Surrogate-model predictions

At the ML-r²SCAN+rVV10 level, the CrO2 (101)/NbAs2 (001) interface shows a work of separation of 2.67 J/m².